Approximate values: calculated results with some random noise added.

Evaluating the migration barrier (in all three dimensions) for Ar migration by the interstitial mechanism in CdTe (F-43m, zinc-blende, charge 0) with approximate HSE gives 0.82 eV.
System: C on Si's site next to interstitial Na in alpha-quartz SiO2 (P3221) (remark: C_Si–Na_i can rearrange into a lower defect); functional: approximate r²SCAN; binding energy (positive if they attract) (C_Si(0) + Na_i(+1) → C_Si–Na_i(+1)): 0.51 eV.
For the solute-vacancy binding energy (positive if they attract) of Ni migration by the vacancy mechanism in Rh (Fm-3m, fcc, on Rh's site, paired with a vacancy of Rh), approximate r²SCAN yields -0.04 eV.
The predicted unrelaxed work of separation for HfS<sub>2</sub> monolayer on a TaN(110) electrode, using approximate r²SCAN+rVV10, is about 1.33 J/m².
As for Sc<sub>2</sub>O<sub>3</sub>(100)/K<sub>2</sub>PdCl<sub>4</sub>(001), the work of separation with approximate r²SCAN+rVV10 comes out at 1.0 J/m².
